A fitted model's guesses for real and hypothetical materials.

Formula	Space group	Method	Poisson ratio
Sn$_{2}$AlO$_{6}$H	R$\bar{3}$m, No. 166	ML-r2SCAN+U	0.286